Machine-learning estimates, not calculations

[estimated r2SCAN+rVV10] interface between Ir(111) and NbSi₂(112̄1) (remark: this method has passed no lab check, and failed one on pairs that react): work of separation (WoS) = 5 J m⁻²
[estimated r2SCAN+rVV10] P63/mmc Ti2GaC(0001) on Fd-3m LuRh2(111): work of interfacial separation = 5.3 J m⁻²